| Compound | Method | Remark | Work of separation [J/m^2] |
|---|---|---|---|
| Be(0001) on top of LiF(110) (rock salt structure) | ML-r²SCAN+rVV10 | this method failed a lab check | 0.5 |